Crystal	Symmetry	Theory	Remark	Result
tetragonal Ga$_6$NiLa	P4/mmm	ML-r²SCAN	probably metallic, and in good metals electrons carry most of the heat	minimum phonon thermal conductivity 0.79 W/m-K
cubic CoPtC$_6$N$_6$	Fm$\bar{3}$m	ML-r²SCAN	-	average acoustic velocity 2.9 km s⁻¹
tetragonal Sn$_2$Zn$_2$RaSbP$_{11}$	P4mm	ML-r²SCAN+rVV10 and r²SCAN	-	stabilisation energy of the electron polaron 11 meV
C9H13AgBr2N4S	P-1	ML-r²SCAN+rVV10	-	cohesion energy 4.4 eV atom⁻¹
TaRe	Amm2	ML-r²SCAN	-	E 346 GPa
K2Y2TiS6	C2/m	ML-r²SCAN	-	hole density-of-states effective mass 1.8 m_e
tetragonal Ba$_7$AlTe$_{14}$Pd$_7$Au$_{11}$	P4mm	ML-r²SCAN	-	−ε$_1$/ε$_2$ at 633 nm 0.0
tetragonal GaAlY$_2$	P4/mmm	ML-r²SCAN	-	bulk modulus under hydrostatic loading 66 GPa